Machine-learning estimates for materials that may not exist (not simulated directly).

We ran ML-HSE06 with spin-orbit coupling where it matters, averaged at 300 K, over all directions on Na2MgSe2 in Ibam and found that its average effective mass of holes with the HSE06 hybrid functional is 1.38 m_e.
When Mg on Cu's site in CuZn2GaSe4 in I-42m is calculated with ML-HSE06 (remark: further charges may be stable), the (0/1+) level relative to the valence band maximum is 1.80 eV.
When Sc3Ge4O in R-3m is calculated with ML-PBEsol, the ρ(300 K) is 48 uOhm cm.
We ran ML-r2SCAN with HSE06 band edges on a Gd₃Si₅/GaN(101̄0) Schottky contact (remark: this method failed a lab check; 4f levels left out) and found that its electron barrier height is 0.74 eV.
We ran ML-r2SCAN on Au1 Nb6 Pd6 Pt3 in Pm3̄, No. 200 and found that its ħω_p is 3.02 eV.
When In0.3125Ga0.6875As/In0.1875Al0.8125As0.75Sb0.25 on InP(001) is calculated with ML-HSE06+SOC (remark: this method failed a lab check), the conduction band lineup (In₀.₁₈₇₅Al₀.₈₁₂₅As₀.₇₅Sb₀.₂₅ measured from In₀.₃₁₂₅Ga₀.₆₈₇₅As) is 0.87 eV.
When Fe2 Pd8 Ti1 in P1, No. 1 is calculated with ML-r2SCAN, the ħω_p is 2.96 eV.
When Ba4 Ca1 O15 Zr5 in P4/m, No. 83 is calculated with ML-r2SCAN, the ε(0) is 62.0.